Learned estimates of DFT results for possibly hypothetical materials (not first-principles results):

Migration of the Al interstitial in cubic In$_7$AlAs$_8$ (No. 216) (ion charge: 3, path: the easiest) was studied in ML-r2SCAN on a learned potential's paths, where its migration energy barrier equals 1.27 eV.
Migration of the Al interstitial in trigonal Al$_3$SbTe$_6$ (No. 163) (ion charge: 2, path: the easiest) was studied in ML-r2SCAN+rVV10 on a learned potential's paths, where its migration energy barrier equals 0.79 eV.
Within ML-HSE06 on a learned potential's paths, migration of the Mg vacancy in triclinic magnesium metavanadate (No. 2) (ion charge: 2, path: the easiest) is found to have a migration energy barrier of 1.16 eV.
Within ML-HSE06 on a learned potential's paths, migration of the Cd vacancy in tetragonal CdBeSe$_2$ (No. 122) (ion charge: 2, path: the easiest) is found to have a migration energy barrier of 0.80 eV.
Migration of the O vacancy in rhombohedral CsRa$_3$TaO$_6$ (No. 167) (ion charge: -2, path: the easiest) was studied in ML-HSE06 on a learned potential's paths, where its migration energy barrier equals 0.58 eV.
Migration of the Zr interstitial in tetragonal ZrSnO$_4$ (No. 88) (ion charge: 4, path: the easiest) was studied in ML-HSE06 on a learned potential's paths, where its migration energy barrier equals 2.52 eV.
Migration of the Zn interstitial in tetragonal Zn$_2$GeZrN$_4$ (No. 82) (ion charge: 2, path: the easiest) was studied in ML-r2SCAN on a learned potential's paths, where its migration energy barrier equals 0.55 eV.
Within ML-r2SCAN on a learned potential's paths, migration of the Pt interstitial in hexagonal Fe$_2$AlPt (No. 194) (path: the easiest) is found to have a migration energy barrier of 0.74 eV.
Zn migration by the interstitial mechanism in Ca6Zn16P (Im-3m) (path: the easiest) was studied in ML-r2SCAN on a learned potential's paths, where its migration energy barrier equals 0.16 eV.
Within ML-HSE06 on a learned potential's paths, migration of the Cu vacancy in orthorhombic BaCuScSe$_3$ (No. 63) (ion charge: 1, path: the easiest) is found to have a migration energy barrier of 1.58 eV.
Migration of the Al vacancy in cubic GaAl$_3$Sb$_4$ (No. 215) (ion charge: 3, path: the easiest) was studied in ML-r2SCAN+rVV10 on a learned potential's paths, where its migration energy barrier equals 1.70 eV.
Within ML-HSE06 on a learned potential's paths, migration of the Se vacancy in monoclinic Ag$_2$B$_2$SeS$_3$ (No. 5) (ion charge: 2, path: the easiest) is found to have a migration energy barrier of 0.90 eV.